ML-r2SCAN gives Ta₂Ru [P3̄m1] a heat of formation of -0.32 eV/atom.
ML-HSE06 + SOC gives a HgSe/InAs heterostructure (substrate: InP(110)) (remark: this method failed a lab check) a valence band offset of HgSe with respect to InAs of -0.18 eV.